Calculated results with some random noise added

Calculations on Ar migration by the interstitial mechanism in ZrSiO4 (I41/amd) (zircon-type, charge 0) with approximate DFT-HSE06 (remark: In r2SCAN a form with the displaced host atom further from the guest, or the host further rearranged, lies up to 0.2 eV below the lowest compact form) yield a migration energy (Em) parallel to [0 0 1] of 0 eV.
With approximate DFT-HSE06, we obtain for Pt migration by the interstitial mechanism in SnO2 (P42/mnm) (rutile, charge +2) a migration energy (Em) parallel to [0 0 1] of 1.18 eV.